Machine-learning estimates, not calculations

{"compound": "film of TaIr3(100) [Pm-3m] on KLaS2(10-14) [R-3m]", "method": "ML-r2SCAN+rVV10", "remark": "this method failed a lab check: work of separation", "work of separation [J/m²]": 1.67}